Values estimated by a neural network for materials that may not exist (not calculations)

Within ML-r2SCAN, quasi-harmonic to first order, Y2SnS in I41/amd is found to have a mean linear thermal expansion coefficient at room temperature from r2SCAN of 11.4 ×10⁻⁶ K⁻¹. amorphous HfLaON (26.1 at.% Hf, 13.4 at.% La, 36.9 at.% O and 23.6 at.% N) was studied in ML-r2SCAN with HSE06's shift (remark: a learned potential made the glass; this method failed a lab check), where its estimated Tauc bandgap E_g equals 3.37 eV. FrLiNpTe3 in Cmcm, orthorhombic was studied in ML-r2SCAN+rVV10, where its electron band mass equals 5.3 m_0. amorphous B0.9Sc0.1O1.29N0.14 on Si3Ge was studied in ML-r2SCAN with hybrid band edges (remark: a learned potential made the glass; this method failed a lab check), where its conduction band offset (CBO, B0.9Sc0.1O1.29N0.14 minus Si3Ge) equals 3.47 eV. Within ML-r2SCAN meta-GGA, the (110) surface of Sr3Ir4As4 in I-43m is found to have a work function φ of 2.75 eV. CuTeTl in P2_1/m, monoclinic was studied in ML-r2SCAN+rVV10, where its estimated band gap equals 0.37 eV. Bi3Te6Y in C2/m, monoclinic was studied in ML-r2SCAN+rVV10, where its ΔE_f equals -0.58 eV per atom. Cs3Ir2H9 in R-3c was studied in ML-HSE06 hybrid DFT, where its static k value equals 6.7. Fr2TiF6 in P-3m1 was studied in ML-r2SCAN meta-GGA, where its ε_∞ equals 2.42. indium(III) iodide in C2/m, monoclinic was studied in ML-r2SCAN meta-GGA, where its shear modulus equals 5.5 GPa. Cs5La5Nb6O35Ta4 in P4/mmm, tetragonal (temp. 300 K) was studied in ML-r2SCAN meta-GGA, where its phonon thermal conductivity of the isotopically pure crystal equals 2.52 W/m-K. Paired Ge-on-B and B-on-Ge antisites in B2GeO5 in C2, monoclinic (charge: 0) was studied in ML-r2SCAN meta-GGA, where its site-exchange energy for two neighboring atoms equals 1.92 eV. Ge in dilute solid solution in silver in Fm-3m, cubic was studied in ML-r2SCAN meta-GGA, where its heat of solution ΔH_sol from the pure element equals 0.46 eV. Within ML-r2SCAN+rVV10, amorphous barium calcium phosphorus oxide (Ca/(Ba+Ca+P) = 0.24, P/(Ba+Ca+P) = 0.22) (remark: a learned potential made the glass) is found to have a mass density (ρ) of 4.63 g/cm3. Within ML-HSE06 hybrid DFT, As4LaNi2Pd2Sr in I-4m2, tetragonal is found to have an estimated band gap of 0.00 eV. Within ML-r2SCAN meta-GGA, the (010) surface of OSc4Sn in C2/c, monoclinic is found to have a work function φ of 3.29 eV. Na2HAsO4·H2O in P-1 was studied in ML-r2SCAN meta-GGA, where its shear modulus equals 19.8 GPa. Within ML-HSE06 + spin-orbit coupling, Al0.4375Ga0.5625As/Al0.5625Ga0.4375As0.9375Sb0.0625 on AlAs0.25P0.75(001) (remark: this method failed a lab check) is found to have a CBO (Al0.5625Ga0.4375As0.9375Sb0.0625 relative to Al0.4375Ga0.5625As) of -0.17 eV. Within ML-r2SCAN meta-GGA, the (111) surface of MnCo4Sn in Fd-3m is found to have a S adsorption energy (r2SCAN) of -2.37 eV. Within ML-r2SCAN with HSE06's shift, amorphous aluminum calcium boron silicon oxide (Ca/(Al+Ca+B+Si) = 0.27, B/(Al+Ca+B+Si) = 0.16, Si/(Al+Ca+B+Si) = 0.08) (remark: a learned potential made the glass; this method failed a lab check) is found to have an estimated Tauc bandgap E_g of 6.00 eV. A neutral N monovacancy in Hf4InN3 in P6_3/mmc, hexagonal (N-rich limit) was studied in ML-r2SCAN meta-GGA, where its E_form equals 3.62 eV. The (110) surface of CaIn3Ir in Pm-3m, cubic was studied in an ML model of the study of adsorption in HSE06 (starting from r2SCAN's structures), where its DFT-HSE06 adsorption energy of atomic sulfur equals -1.87 eV. Ba3Mg9Zn2 in Immm was studied in ML-r2SCAN meta-GGA, where its estimated band gap equals 0.00 eV. Within ML-r2SCAN meta-GGA, La3InS6 in Cmc21 is found to have a κ_L (avg., isotopically pure, 300 K, r2SCAN-BTE) of 2.58 W/m-K. ferroelectric orthorhombic HfO2(110) on top of As(0001) was studied in ML-r2SCAN+rVV10 (remark: this method failed a lab check), where its work of separation W_sep equals 0.61 J/m². Ag2GeMn8 in C2/m, monoclinic was studied in ML-r2SCAN meta-GGA, where its plasma energy ħω_p equals 2.50 eV. Within ML-HSE06 hybrid DFT, amorphous MgSiSrON (27.3 at.% Mg, 12.9 at.% Si, 6 at.% Sr, 43 at.% O and 10.8 at.% N) (remark: a learned potential made the glass) is found to have an estimated gap with tail states of 3.82 eV. The (111) surface of AlFeIn2Ti4 in P4/mmm, tetragonal was studied in ML-r2SCAN meta-GGA, where its work function φ equals 4.06 eV. amorphous Hf0.5Ba0.5O1.29N0.14/SiGe was studied in ML-r2SCAN with hybrid band edges (remark: a learned potential made the glass; this method failed a lab check), where its conduction band offset (CBO, Hf0.5Ba0.5O1.29N0.14 minus SiGe) equals 1.79 eV. Within ML-HSE06 hybrid DFT, the (001) surface of AgCoF11Zr2 in P-1, triclinic (from the bulk band edges) is found to have an ionization energy of 7.78 eV. CoFe2Si21Ti18 in Cm, monoclinic was studied in ML-r2SCAN meta-GGA, where its K_0 equals 155 GPa. Within an ML model of a dielectric-dependent hybrid + spin-orbit coupling, the KTa0.75Sb0.25O3/YInO3 interface, coherently strained to (001)-oriented KTa0.75Sb0.25O3 (remark: this method failed a lab check) is found to have a CBO (YInO3 relative to KTa0.75Sb0.25O3) of 1.14 eV.